Rough figures, taken from calculations and perturbed at random

Formula	System	Method	Binding energy when E_F lies at the valence band's top [eV]
wurtzite ZnO	complex of Cu in place of one Zn atom and an extra, interstitial Li atom	approximate HSE06	-0.2